{"compound": "glassy silicon aluminum oxynitride (Si0.72Al0.28O1.376N0.323)", "method": "ML-r2SCAN meta-GGA", "remark": "a learned potential made the glass", "formation energy [eV/atom]": -2.53}
{"compound": "amorphous Y60Sc40 oxynitride with 22% N", "method": "ML-r2SCAN meta-GGA", "remark": "a learned potential made the glass", "formation energy [eV/atom]": -2.97}
{"compound": "glassy Te0.7Sr0.3O1.7", "method": "ML-r2SCAN meta-GGA", "remark": "a learned potential made the glass", "formation energy [eV/atom]": -1.88}
{"compound": "glassy Si0.63Sr0.37O1.63", "method": "ML-r2SCAN meta-GGA", "remark": "a learned potential made the glass", "formation energy [eV/atom]": -3.09}
{"compound": "glassy Si0.68Al0.17La0.15O1.84", "method": "ML-r2SCAN meta-GGA", "remark": "a learned potential made the glass", "formation energy [eV/atom]": -3.08}
{"compound": "amorphous Sb24S48Se28", "method": "ML-r2SCAN+D3", "remark": "a learned potential made the glass", "formation energy [eV/atom]": -0.04}
{"compound": "glassy Se0.52As0.19S0.19Ge0.1", "method": "ML-r2SCAN+D3", "remark": "a learned potential made the glass", "formation energy [eV/atom]": -0.07}
{"compound": "glassy Ga0.37Y0.36Ti0.17Sr0.1O1.54", "method": "ML-r2SCAN meta-GGA", "remark": "a learned potential made the glass", "formation energy [eV/atom]": -3.05}
{"compound": "amorphous Ge46Ga9Se21Te24", "method": "ML-r2SCAN+D3", "remark": "a learned potential made the glass", "formation energy [eV/atom]": -0.07}
{"compound": "amorphous 62.1SiO2-19.3La2O3-18.6Al2O3 (mol%)", "method": "ML-r2SCAN meta-GGA", "remark": "a learned potential made the glass", "formation energy [eV/atom]": -3.23}
{"compound": "amorphous Al52Si30Sc18 oxide", "method": "ML-r2SCAN meta-GGA", "remark": "a learned potential made the glass", "formation energy [eV/atom]": -3.15}
{"compound": "glassy Te0.72Se0.18Al0.06Ga0.04", "method": "ML-r2SCAN+D3", "remark": "a learned potential made the glass", "formation energy [eV/atom]": -0.03}